Values estimated by a neural network for known or invented materials:

Compound & Functional & Interfacial energy σ [J/m^2] \\
\hline
TiIr$_3$ contact on ZnO(0001) & ML-DFT (r2SCAN) & 0.00 \\
Ir$_2$Si contact on β-Ga$_2$O$_3$(001) & ML-DFT (r2SCAN) & 1.23 \\
YC$_2$ contact on AlGaN$_2$(0001) & ML-DFT (r2SCAN) & 0.70 \\
Sr$_5$Si$_3$ contact on In$_2$AsP(001) & ML-DFT (r2SCAN) & -1.08 \\